Calculated results with some random noise added

formula & system & theory & binding energy of the complex (positive if bound) for Ba_{Hf}²⁻ + N_{O}⁻ ⇌ (Ba_{Hf}-N_{O})³⁻ [eV] \\
\hline
monoclinic HfO2 & barium incorporated on the hafnium sublattice paired with nitrogen incorporated on the oxygen sublattice (Ba_{Hf}–N_{O}) & approximate HSE06 & -0.72 \\